# Output of a DFT surrogate for materials that may not exist

Compound & Space group & Functional & Electron polaron binding [meV] \\
\hline
GaSiS$_3$ & P-31m & ML-r2SCAN+rVV10 and r2SCAN & 29 \\